junction between β-(InxGa1−x)2O3 (x = 0.25) and β-(AlxGa1−x)2O3 (x = 0.125) grown on β-Al0.5Ga1.5O3(010); an ML model of a dielectric-dependent hybrid + SOC (remark: this method failed a lab check); barrier height for holes going from β-In0.5Ga1.5O3 to β-Al0.25Ga1.75O3 0.06 eV